Properties predicted by machine learning for real and hypothetical materials (not simulated directly)

compound; theory; remark; conduction band offset (barrier for electrons) [eV]
GaN/NScO3 interface; ML-r2SCAN with hybrid band edges; "a learned potential made the glass; this method failed a lab check"; 1.72
4H-SiC/Sm0.7Si0.3O0.37N0.86 interface; ML-r2SCAN with hybrid band edges; "a learned potential made the glass; this method failed a lab check; 4f levels left out"; 0.02
3C-SiC/Ta0.7In0.3O2.2 interface; ML-r2SCAN with hybrid band edges; "a learned potential made the glass; this method failed a lab check"; 1.15
monolayer MoS2/Ti0.7Y0.3O1.85 interface; ML-r2SCAN with hybrid band edges; "a learned potential made the glass; this method failed a lab check"; 1.23
monolayer WSe2/Sr0.6Si0.4O1.4 interface; ML-r2SCAN with hybrid band edges; "a learned potential made the glass; this method failed a lab check"; 2.91
amorphous Ge0.6Al0.4O1.1N0.47 on Ge; ML-r2SCAN with hybrid band edges; "a learned potential made the glass; this method failed a lab check"; 1.45
4H-SiC/Lu0.6Sc0.4O1.5 interface; ML-r2SCAN with hybrid band edges; "a learned potential made the glass; this method failed a lab check"; 0.29
monolayer MoS2/Ta0.6Si0.4O2.3 interface; ML-r2SCAN with hybrid band edges; "a learned potential made the glass; this method failed a lab check"; 1.33
GaAs/Zn0.6Al0.4O1.2 interface; ML-r2SCAN with hybrid band edges; "a learned potential made the glass; this method failed a lab check"; 0.48
InGaAs2/Sc0.7Be0.3O0.82N0.35 interface; ML-r2SCAN with hybrid band edges; "a learned potential made the glass; this method failed a lab check"; 2.41
4H-SiC/Zr0.8Sr0.2O1.31N0.33 interface; ML-r2SCAN with hybrid band edges; "a learned potential made the glass; this method failed a lab check"; 0.03
amorphous Si0.8Al0.2O0.76N0.76 on InGaAs2; ML-r2SCAN with hybrid band edges; "a learned potential made the glass; this method failed a lab check"; 3.61
Ga2AsSb/Y0.8Hf0.2O0.97N0.42 interface; ML-r2SCAN with hybrid band edges; "a learned potential made the glass; this method failed a lab check"; 1.83
4H-SiC/LaO0.33N0.78 interface; ML-r2SCAN with hybrid band edges; "a learned potential made the glass; this method failed a lab check"; -0.79
amorphous Ta0.6Sc0.4O2.1 on Si; ML-r2SCAN with hybrid band edges; "a learned potential made the glass; this method failed a lab check"; 0.91
4H-SiC/Sc0.5Ca0.5O0.76N0.33 interface; ML-r2SCAN with hybrid band edges; "a learned potential made the glass; this method failed a lab check"; -0.22